Predictions of a model fitted to DFT (not simulated directly).

Br4FeRa (#15) by ML-r2SCAN+rVV10 → me* 14 m0
C16H11NS (#2) by ML-r2SCAN+rVV10 → me* 5 m0
BrRb5S2 (#140) by ML-r2SCAN+rVV10 → me* 0.4 m0
In4S3Sb4Se2Te3 (#15) by ML-HSE06 with spin-orbit coupling where it matters, over all directions → me* 0.21 m0
CaCl6GeMg (#102) by ML-r2SCAN+rVV10 → me* 1.2 m0
Cu2P2S11Sn2 (#62) by ML-r2SCAN+rVV10 → me* 1.1 m0
BrF5Hg (#15) by ML-r2SCAN+rVV10 → me* 1.1 m0
Cs2Li4O3 (#139) by ML-r2SCAN → me* 0.5 m0
TlNaSO4 (P63) by ML-r2SCAN → me* 1.0 m0
F6SrTa (#166) by ML-r2SCAN → me* 9 m0
AgO6SeZn2 (#1) by ML-r2SCAN → me* 5 m0
ScPaSe4 (R-3m) by ML-r2SCAN → me* 4 m0
Ag5I8Sc (#52) by ML-r2SCAN+U → me* 3 m0
Sr4NiO5 (Pmmn) by ML-r2SCAN+U → me* 4 m0
Li2InAlTe4 (Pc) by ML-r2SCAN+rVV10 → me* 0.6 m0
CaN8 (#109) by ML-r2SCAN → me* 2.0 m0